LaRhO3 [Pnma], (121) surface
functional: ML-r²SCAN+U
predicted E<sub>gap</sub> at the surface: 0.45 eV